Predictions of a model fitted to DFT for materials that may not exist (not simulated directly):

We ran ML-r2SCAN+rVV10 on bilayer CoTe2 (remark: this method failed a lab check) and found that its work of adhesion is 0.79 J m-2.